Rough figures, taken from calculations and perturbed at random.

Checked the approximate DFT-r2SCAN migration barrier in the (0 0 1) plane for migration of the phosphorus interstitial in bulk 2H-WSe$_2$ (q=0, unpaired electrons: 1) and got 1.77 eV.
In the case of migration of the bromine interstitial in Si (q=+1) (remark: The program warned of excitonic_instability at the lowest form or on the highest hop, so an electronic state may not be the lowest; At the highest saddle the closed shell isn't the lowest electronic state; If the spin changes on the way, to 2 unpaired electrons, the barrier in r2SCAN in the smaller cell could be as low as 1.60 eV), the 3D migration barrier from approximate DFT-HSE06 is about 2.02 eV.
The approximate DFT-r2SCAN number for the migration barrier in the (0 0 1) plane of migration of the arsenic interstitial in bulk 2H-WSe$_2$ (q=0, unpaired electrons: 1) is 0.51 eV.
Next is migration of the fluorine interstitial in ZnO (q=-1), where approximate DFT-r2SCAN puts the migration barrier in the (0 0 1) plane at about 0.1 eV.
What does approximate DFT-r2SCAN give for the 3D migration barrier of the titanium–vacancy pair moving on the cobalt sublattice in hcp Co? about 0.93 eV.
With exchange and correlation described by approximate DFT-r2SCAN, the 3D migration barrier for Hf migration by the interstitial mechanism in LaAlO3 (R-3c, rhombohedral, charge +4) (remark: In r2SCAN a form with the displaced host atom further from the guest, or the host further rearranged, lies up to 0.5 eV below the lowest compact form) is about 3.5 eV.
